Estimated by a model fitted to DFT

estimated r2SCAN+rVV10 predicts that the L21 Co2FeAl(110)/orthorhombic Hf3AlN(001) interface has an ideal work of separation of 3.7 J/m².
estimated r2SCAN+rVV10 gives the hexagonal magnesium(10-11)/trigonal tantalum hemicarbide (01-11) interface an ideal work of separation of 2.8 J/m².
estimated r2SCAN+rVV10 predicts that the cubic Li2AgSb(110)/cubic lithium selenide (110) interface has an ideal work of separation of 0.5 J/m².
estimated r2SCAN+rVV10 predicts that Fm-3m LuS(100) on Fm-3m NaCl(100) (remark: this method failed a lab check: work of separation) has an ideal work of separation of 0.9 J/m².
estimated r2SCAN+rVV10 gives Pm-3m TiRu(111) on P-3c1 Mg4Nb2O9(0001) (remark: this method failed a lab check: work of separation) an ideal work of separation of 1.7 J/m².
estimated r2SCAN+rVV10 predicts that the iridium(111)–tantalum nitride (110) (rock salt structure) interface (remark: this method has passed no lab check, and failed one on pairs that react) has an ideal work of separation of 4.5 J/m².
estimated r2SCAN+rVV10 predicts that the titanium(0001)–iridium oxide (110) (rutile type) interface (remark: this method has passed no lab check, and failed one on pairs that react) has an ideal work of separation of 6.9 J/m².
estimated r2SCAN+rVV10 predicts that the cubic yttrium dihydride (111)/orthorhombic lead bromide (001) interface (remark: this method failed a lab check: work of separation) has an ideal work of separation of 0.8 J/m².